Formula & Theory & Remark & Work of separation (WoS) [J/m2] \\
\hline
Pnma PtSi(100) on Pm-3m BaZrO3(110) & ML-r2SCAN+rVV10 & this method failed a lab check & 1.8 \\
R-3c ZnCO3(10-14) on P-3m1 BaMg2As2(0001) & ML-r2SCAN+rVV10 & this method failed a lab check & 0.8 \\
cubic SrSe(100)/cubic Gd$_{2}$O$_{3}$(110) & ML-r2SCAN+rVV10 & this method failed a lab check & 0.7 \\
cubic ZrW$_{2}$(111)/orthorhombic Sb$_{2}$S$_{3}$(100) & ML-r2SCAN+rVV10 & this method failed a lab check & 3.6 \\
cubic LiZnN(110)/monoclinic HfO$_{2}$(11$\bar{1}$) & ML-r2SCAN+rVV10 & this method failed a lab check & 1.7 \\
Fm-3m La(100) on Fm-3m Zr(100) & ML-r2SCAN+rVV10 & this method failed a lab check & 2.1 \\
Im-3m Nb(100) on P-4m2 InGaAs2(100) [zincblende (110)] & ML-r2SCAN+rVV10 & this method failed a lab check & 2.8 \\
I-42d ZnSiAs2(110) on I-42d MgGeP2(101), fit 2 & ML-r2SCAN+rVV10 & this method failed a lab check & 1.0 \\
monoclinic ScNbO$_{4}$(010)/trigonal Li$_{2}$ZrF$_{6}$(10$\bar{1}$0) & ML-r2SCAN+rVV10 & this method failed a lab check & 0.8 \\
cubic YMg(110)/hexagonal MoSe$_{2}$(0001) & ML-r2SCAN+rVV10 & this method failed a lab check & 1.1 \\
hexagonal AlN(10$\bar{1}$0)/rhombohedral RbHoS$_{2}$(11$\bar{2}$0), fit 2 & ML-r2SCAN+rVV10 & this method failed a lab check & 1.0 \\
rhombohedral KDyS$_{2}$(10$\bar{1}$4)/tetragonal BaTiO$_{3}$(210) & ML-r2SCAN+rVV10 & this method failed a lab check & 1.4 \\
orthorhombic LaOS(201)/orthorhombic PdSi(101) & ML-r2SCAN+rVV10 & this method failed a lab check & 1.4 \\
rhombohedral LiTaO$_{3}$(11$\bar{2}$0)/tetragonal HfGeO$_{4}$(001) & ML-r2SCAN+rVV10 & this method failed a lab check & 2.4 \\
Fm-3m HfC(100) on F-43m YPtSb(110) & ML-r2SCAN+rVV10 & this method failed a lab check & 1.6 \\
cubic Ir(110)/cubic NbRuSb(110) & ML-r2SCAN+rVV10 & this method failed a lab check & 4.8 \\
tetragonal Zr$_{5}$Te$_{4}$(100)/tetragonal CuGaSe$_{2}$(101) & ML-r2SCAN+rVV10 & this method failed a lab check & 0.6 \\
F-43m BeSe(100) on C2221 Y3TaO7(100) & ML-r2SCAN+rVV10 & this method failed a lab check & 1.8 \\
cubic ZrN(100)/cubic Ge(111), fit 2 & ML-r2SCAN+rVV10 & this method failed a lab check & 1.8 \\
hexagonal Mg(0001)/orthorhombic FeAl$_{6}$(111) & ML-r2SCAN+rVV10 & this method failed a lab check & 1.6 \\
I4/mmm La2BiO2(103) on P63/mmc Ti3AlC2(0001) & ML-r2SCAN+rVV10 & this method failed a lab check & 2.5 \\
orthorhombic Ca$_{2}$SiO$_{4}$(010)/tetragonal MgGeAs$_{2}$(110) & ML-r2SCAN+rVV10 & this method failed a lab check & 1.1 \\
Immm Sr2PdO3(001) on P21/c TaON(100) & ML-r2SCAN+rVV10 & this method failed a lab check & 0.8 \\
Im-3m V(111) on P21/c Ag2SiS3(10-1) & ML-r2SCAN+rVV10 & this method failed a lab check & 3.1 \\
rhombohedral MgB$_{9}$N(0001)/orthorhombic TiGe$_{2}$(111) & ML-r2SCAN+rVV10 & this method failed a lab check & 2.2 \\
cubic ZrC(100)/cubic GaAs(110), fit 2 & ML-r2SCAN+rVV10 & this method failed a lab check & 0.9 \\
monoclinic Sr$_{2}$B$_{2}$O$_{5}$(001)/cubic Rh$_{2}$P(110) & ML-r2SCAN+rVV10 & this method failed a lab check & 1.1 \\
cubic Li(110)/cubic Lu$_{2}$O$_{3}$(110) & ML-r2SCAN+rVV10 & this method failed a lab check & 1.4 \\
F-43m TiNiSn(110) on Fm-3m Ag(100) & ML-r2SCAN+rVV10 & this method failed a lab check & 2.4 \\
P63/mcm Ti5Si3(10-10) on Pm-3m SrTiO3(110) & ML-r2SCAN+rVV10 & this method failed a lab check & 2.7 \\
R-3m KLuS2(10-14) on Pmn21 AgCd2GaS4(100) & ML-r2SCAN+rVV10 & this method failed a lab check & 0.6 \\
cubic YZn(110)/tetragonal NbP(001) & ML-r2SCAN+rVV10 & this method failed a lab check & 3.4 \\